crystal  symmetry  system  functional  remark  E_vac − E_VBM [eV]
KNdSe2  R-3m  (10-11) facet, from the bulk band edges  ML-HSE  4f levels left out  5.01